monoclinic SnGeO₂F₄ (C2/m), (100) face by ML-r2SCAN -> ionization potential 9.5 eV
Al3AsS3 (Cm), (010) surface by ML-r²SCAN+rVV10 -> ionization potential 6.1 eV
tetragonal MgCdZn₂S₄ (I4̄2m), (112) face by ML-r2SCAN -> ionization potential 6.4 eV
CeAlBO5 (P21/c), (001) surface by ML-r2SCAN -> ionization potential 7.1 eV
orthorhombic MgMnGeO₄ (Pnma), (100) face by ML-r2SCAN -> ionization potential 4.1 eV
rhombohedral K₃SbTe₃Se (R3m), (112̄0) face by ML-r²SCAN+rVV10 -> ionization potential 3.9 eV
Ra8I7Br8Cl (Pnma), (011) surface by ML-r²SCAN+rVV10 -> ionization potential 6.3 eV
MnTiTeO6 (P321), (01-12) surface by ML-r2SCAN -> ionization potential 6.0 eV
orthorhombic CsCuTiSe₃ (Fddd), (011) face by ML-r2SCAN -> ionization potential 4.0 eV
BaAuInSe3 (Cmcm), (130) surface by ML-r²SCAN+rVV10 -> ionization potential 4.6 eV
Ti3SnO8 (P63cm), (11-21) surface by ML-r2SCAN -> ionization potential 7.5 eV
triclinic Cs₂CaO₂ (P1̄), (011) face by ML-r²SCAN+rVV10 -> ionization potential 2.1 eV
tetragonal LiAlSi₂C₃ (P4₂/mmc), (101) face by ML-r2SCAN -> ionization potential 3.7 eV
monoclinic Li₂Sm₂SeS₃ (Cc), (010) face by ML-r2SCAN (remark: 4f levels left out) -> ionization potential 5.5 eV
tetragonal ZrSi₂O₆ (P4₂/mnm), (110) face by ML-r²SCAN+rVV10 -> ionization potential 7.7 eV
RbCaBiF6 (Cmcm), (010) surface by ML-r2SCAN -> ionization potential 6.5 eV
monoclinic MgMnZnP₂ (P2/m), (111̄) face by ML-r2SCAN -> ionization potential 4.2 eV
SrMgGe (Pnma), (100) surface by ML-r2SCAN -> ionization potential 1.9 eV
monoclinic Tl₂SrCeS₄ (P2/m), (001) face by ML-r²SCAN+rVV10 -> ionization potential 4.8 eV
orthorhombic ReP₄ (rhenium tetraphosphide) (Pbca), (010) face by ML-r2SCAN -> ionization potential 5.3 eV
Sc5C2Cl9 (P-1), (001) surface by ML-r²SCAN+rVV10 -> ionization potential 5.7 eV
orthorhombic Hf₂Zr₃Co₆Sb₆Au (Pmm2), (121) face by ML-r2SCAN -> ionization potential 4.3 eV
Li7K6O13 (Cmcm), (010) surface by ML-r²SCAN+U -> ionization potential 3.1 eV
PtSiS3 (Cm), (31-2) surface by ML-r²SCAN+rVV10 -> ionization potential 6.0 eV